formula, space group, system, functional, VBM depth below vacuum [eV]
K₂BaSiS₄(100) surface, I4̄2m, -, ML-r²SCAN, 5.68
barium calcium protactinium nitride BaCa₃Pa₂N₆, Ima2, (100) face, ML-r²SCAN, 2.49
magnesium calcium oxide MgCaO₂, I4₁/amd, (001) face, ML-r²SCAN, 4.39
SrMgGe₂O₆(010) surface, Cmcm, -, ML-r²SCAN, 5.10